Cu2 Sb3 U3 [P63/mmc] was studied in ML-DFT (PBEsol), where its electrical resistivity at 300 K equals 85 uOhm cm.